A fitted model's guesses for real and hypothetical materials:

Formula  Space group  Functional  Predicted band gap [eV]
C18H17FO2S  P1  ML-HSE06  4.14
Y4ZnAs4P  P4mm  ML-HSE06  0.00
HgCd3Se4  Pmn21  ML-G0W0 with spin-orbit coupling  1.13
CrPOS3  C2/m  ML-HSE06  2.49
Cs2CuSb  Cmcm  ML-HSE06  1.62
SRuAu  Cmcm  ML-HSE06  0.00
BaMnSc2S5  P2_1/m  ML-GW (G0W0 from r2SCAN)  2.26
MgCa3Te4  R3m  ML-DD-RSH-CAM with spin-orbit coupling  3.77
Ni4BiSbO8  P4_2/mmc  ML-HSE06  2.37
Hf5Sn7O24  Pbcn  ML-HSE06  4.18
GdLu3S6  P2_1/m  ML-HSE06+D3  1.84
SiC2N2O6F6  P-3m1  ML-HSE06  4.72